Neural-network predictions for real and hypothetical materials (not calculations):

When the yttrium cobalt oxide Y3Co5O12 in #2 is calculated with ML-r²SCAN shifted to the HSE06 gap, the efficiency of an ideal solar cell 0.5 μm thick by direct absorption is 1.9 %. We ran ML-r²SCAN+rVV10 on Na3Ca2NpS6 in C2/m and found that its highest phonon frequency is 341 cm-1.